Predictions of a model fitted to DFT for real and hypothetical materials (not simulated directly).

Calculations on the (111) surface plane of Ca4 N4 Zr1 (space group No. 2) with ML-r2SCAN meta-GGA yield a surface energy per unit area of 1.12 J/m^2.